Machine-learning estimates, not calculations

ML-estimated r²SCAN+rVV10 run on Fm-3m ThN(100) on I-42m Cu2ZnGeS4(001) (remark: this method failed a lab check: work of separation) finished: work of separation = 1.94 J/m2
ML-estimated r²SCAN+rVV10 run on TiTc(100) on CrSb(0001) finished: work of separation = 4.35 J/m2
ML-estimated r²SCAN+rVV10 run on NiAl(110) on Si-ended La2SiO5(010) (X1 oxyorthosilicate structure) (remark: this method failed a lab check: a work of adhesion's change between two substrates) finished: work of separation = 1.01 J/m2
ML-estimated r²SCAN+rVV10 run on MgAg(100) on Nb3Si(100) finished: work of separation = 2.43 J/m2
ML-estimated r²SCAN+rVV10 run on FeNi(001) on NdGa2(0001) finished: work of separation = 3.13 J/m2
ML-estimated r²SCAN+rVV10 run on R-3 NaBiO3(0001) on Fd-3m ZnAl2O4(111) finished: work of separation = 2.11 J/m2
ML-estimated r²SCAN+rVV10 run on CuGaO2(01-12) on Zn2SnO4(001) [spinel (100)] finished: work of separation = 1.79 J/m2
ML-estimated r²SCAN+rVV10 run on SrZrN2(10-14) on Ge(110) finished: work of separation = 1.12 J/m2